ML-PBEsol predicts that Ni3Au4Zn in I4/mmm has an electrical resistivity at 300 K of 11.5 μΩ-cm.
ML-r2SCAN+rVV10 predicts that bilayer FeCo2Te2 (remark: this method failed a lab check) has a work of separation of 0.371 J/m2.
ML-r2SCAN with HSE06 band edges gives Cr on the Sc site in Sc2O3 in C2/m (remark: further charges may be stable) an E(+1/0) - E_VBM of 1.60 eV.
ML-r2SCAN predicts that Mg3Pd3Sn in Cmmm has a shear modulus μ of 32.0 GPa.